Crystal & Space group & Case & Method & Remark & Result \\
\hline
Al0.25Ga0.75As0.625Sb0.375–Cd0.625Mg0.375Se heterointerface, coherently strained to (110)-oriented InP & - & - & ML-HSE06 + spin-orbit coupling & this method failed a lab check & Ev(Al0.25Ga0.75As0.625Sb0.375) - Ev(Cd0.625Mg0.375Se) 1.4 eV \\
rhombohedral Ti3Ta3Ir2 & R32 & - & ML-r2SCAN meta-GGA & - & E_form -0.6 eV per atom \\
In0.1875Ga0.8125As0.5625P0.4375–GaAs heterointerface, coherently strained to (001)-oriented In0.4375Ga0.5625P & - & - & ML-HSE06 + spin-orbit coupling & this method failed a lab check & Ec(GaAs) - Ec(In0.1875Ga0.8125As0.5625P0.4375) -0.1 eV \\
TlEuBr3 & Pnma & (100) surface, from the bulk band edges & ML-HSE06 hybrid DFT & - & ionisation energy 5.2 eV \\
single-layer antimonene/NiAl(110) & - & - & ML-r2SCAN+rVV10 with HSE06 band edges & this method failed a lab check & electron barrier height 0.7 eV \\
orthorhombic Mg2SnGeN4 & Pmn2_1 & Sb dopant on a Ge site & ML-r2SCAN with HSE06 band edges & further charges may be stable & trap level Et − Ev (1+/0) 2.6 eV \\
Pm-3m CoAl(110) on Pnma TiSi(110), fit 3 & - & - & ML-r2SCAN+rVV10 & this method failed a lab check & W_sep 3.2 J/m2 \\
hexagonal C(0001)/rhombohedral MnTiO3(01-12) stack & - & - & ML-r2SCAN+rVV10 with HSE06 band edges & this method failed a lab check & electron barrier height 1.8 eV \\
triclinic NdMoO4Br & P-1 & - & ML-r2SCAN meta-GGA & - & valence-band hole effective mass 1.2 m_0 \\
monoclinic Gd3Pd7P4 (100) surface & C2/m & - & ML-r2SCAN meta-GGA & - & surface energy 1.3 J/m2 \\
monoclinic Ba5CrAs5 (001) surface & C2/m & - & ML-r2SCAN+rVV10 & - & surface energy 0.5 J/m2 \\
orthorhombic SiSe2(110)/hexagonal GaN(0001)A junction & - & - & ML-r2SCAN+rVV10 & this method failed a lab check & W_sep 0.8 J/m2 \\
monoclinic Y4ZrAl3CoO14 & Cc & - & ML-HSE06 hybrid DFT & - & electronic part of the relative permittivity (εel) 4.1 \\
LaH2 on AlP(110) & - & - & ML-r2SCAN meta-GGA & - & interfacial energy -0.2 J/m2 \\
full-Heusler Pd2HfIn & - & - & ML-r2SCAN meta-GGA & - & predicted bandgap energy 0.0 eV \\
tetragonal NbRu(101)/orthorhombic Sr3Sn2O7(100) stack & - & - & ML-r2SCAN+rVV10 with HSE06 band edges & this method failed a lab check & electron barrier height -0.2 eV \\
Cr(110)/SnO2(101) & - & - & ML-r2SCAN+rVV10 with HSE06 band edges & - & electron barrier height -0.4 eV \\
monoclinic K3Er2IrS6 & C2/m & - & ML-r2SCAN meta-GGA & - & modulus of rigidity 33 GPa \\
orthorhombic SrTm2O4 (001) surface & Pnma & from the bulk band edges & ML-r2SCAN meta-GGA & 4f levels left out & ionisation energy 5.6 eV \\
monoclinic Ca3NiSb & P2/m & - & ML-r2SCAN+rVV10 & - & E_form -0.6 eV per atom \\
Zn0.5Mg0.5S0.0625Se0.9375–Cd0.3125Mg0.6875S heterointerface, coherently strained to (001)-oriented AlSb & - & - & ML-HSE06 + spin-orbit coupling & this method failed a lab check & Ev(Zn0.5Mg0.5S0.0625Se0.9375) - Ev(Cd0.3125Mg0.6875S) 0.6 eV \\
monoclinic Cu6Ni20Mo3Pd2Pt2 & Cm & - & ML-r2SCAN meta-GGA & - & bulk resistivity at room temperature 28 uOhm cm \\
InAs0.9375P0.0625–Si0.21875Ge0.78125 heterointerface, coherently strained to (110)-oriented InP & - & - & ML-HSE06 + spin-orbit coupling & this method failed a lab check & Ev(InAs0.9375P0.0625) - Ev(Si0.21875Ge0.78125) -0.3 eV \\
Na2HgGe2S6 & Cc & - & ML-GW (G0W0 from r2SCAN) & - & predicted bandgap energy 3.5 eV \\